# Estimates from a network trained on simulations

Formula & Symmetry & Method & Remark & Result \\
\hline
amorphous Sn49Ga26In14Zn11 oxide & - & ML-r2SCAN+rVV10 & a learned potential made the glass & mass density 6.29 g/cm^3 \\
Zr₄Ag₃Au & P4mm, #99 & ML-r2SCAN & - & B_0 118 GPa \\